Surrogate-model predictions

α-Al2O3, complex of the Cl interstitial and the Sb_Al substitutional defect at nearest-neighbour separation; ML-predicted HSE06; E_B (neutral) 1.23 eV